Learned estimates of DFT results (not calculations)

1. In(101) bonded to graphite-structured C(0001): ML-r2SCAN+rVV10 (remark: this method failed a lab check) work of separation 0.4 J/m²
2. Ni(111) bonded to MgB$_{2}$(10$\bar{1}$1): ML-r2SCAN+rVV10 (remark: this method failed a lab check) work of separation 3.6 J/m²
3. Ir(001) bonded to Pd$_{2}$Si(11$\bar{2}$1): ML-r2SCAN+rVV10 (remark: this method failed a lab check) work of separation 4.4 J/m²
4. NiAl(110) on Ta2O5(111) (B-type pentoxide structure): ML-r2SCAN+rVV10 (remark: this method failed a lab check) work of separation 0.9 J/m²
5. TiN(001) on HfC(110) (rock salt structure): ML-r2SCAN+rVV10 (remark: this method failed a lab check) work of separation 2.9 J/m²
6. Pb(001) bonded to ScN(001): ML-r2SCAN+rVV10 (remark: this method failed a lab check) work of separation 0.6 J/m²
7. Sb(0001) bonded to Bi$_{2}$O$_{3}$($\bar{1}$01): ML-r2SCAN+rVV10 (remark: this method failed a lab check) work of separation 0.3 J/m²
8. Ag(111) bonded to Ti-terminated Ti$_{2}$SnC(0001): ML-r2SCAN+rVV10 (remark: this method failed a lab check) work of separation 3.3 J/m²